To the reader: each result here is what a machine-learned model estimates the named functional would give, not a calculation or measurement. Some random noise has been added.

The work of adhesion (energy per area to part the interface into relaxed surfaces, leaving the impurity where the energy is lower) obtained with ML-predicted r²SCAN for Ca-terminated calcium titanate (010) coated with silver (111), with a sheet density of 4.3e14 Si atoms per cm² at the boundary (remark: not checked against measurements) is 1.2 J m-2.
The ML-predicted r²SCAN value of the interfacial work of separation (both surfaces relaxed, impurity retained by the one that binds it more strongly) for the iridium (111)/ruthenium dioxide (101) stack with N at an areal density of 10.3 nm^-2 between the layers (remark: not checked against measurements) is 0.8 J m-2.
Note that the ML-predicted r2SCAN+rVV10 relaxed adhesion energy (work per area to split the interface, minimized over which surface keeps the impurity) for an interface holding 0.69 ML of Ti between copper (111) and cuprous oxide (111) (remark: this method failed a lab check: a work of adhesion's change between two substrates) is 1.9 J m-2.
System: the chromium (110)/yttrium orthosilicate (001) stack with Mn at 0.38 monolayer coverage between the layers (remark: not checked against measurements); functional: ML-predicted r²SCAN; separation energy per unit area (after relaxation, impurity kept on the side that minimizes the energy): 1.6 J m-2.
The ML-predicted r2SCAN+rVV10 result for the relaxed interfacial work of separation of the iridium (111)/yttrium tantalate (010) interface after the addition of 7.5e14 atoms/cm² of H (remark: this method failed a lab check: a work of adhesion's change between two substrates) is 0.6 J m-2.
Checked the ML-predicted r2SCAN+rVV10 relaxed adhesion energy (work per area to split the interface, minimized over which surface keeps the impurity) for TiSi-terminated pentatitanium trisilicide (0001) coated with copper (001), with H impurities at 6.3e14 cm⁻² at the boundary (remark: this method has passed no lab check, and failed one on pairs that react) and got about 2.61 J m-2.
The ML-predicted r2SCAN+rVV10 number for the relaxed interfacial work of separation of copper (111) on lithium niobate (11-20) with 0.40 ML of Cr trapped beneath the film (remark: this method failed a lab check: a work of adhesion's change between two substrates) is about 1.6 J m-2.
In this work, the relaxed separation work for a layer of chromium (110) on a substrate of sodium oxide (111) with 2.9 P atoms per square nanometre sandwiched between them (remark: not checked against measurements) at the ML-predicted r²SCAN level is 0.7 J m-2.
If ML-predicted r2SCAN+rVV10 is used for yttrium fluoride (010) covered first with Si at 0.45 monolayer coverage and then with cadmium (0001) (remark: this method failed a lab check: a work of adhesion's change between two substrates), the resulting relaxed work of separation (impurity left on the energetically preferred surface) is 0.3 J m-2.
The ML-predicted r²SCAN prediction for the relaxed work of separation (impurity left on the energetically preferred surface) of an interface holding 8.2e14 atoms/cm² of Ti between iridium (111) and baddeleyite-type hafnium oxide (111) (remark: not checked against measurements) is 1.9 J m-2.
In ML-predicted r²SCAN, the relaxed interfacial work of separation associated with indium (101) on pentatitanium trisilicide (10-10) with an amount of N equivalent to 1.00 ML between them (remark: not checked against measurements) is 0.5 J m-2.
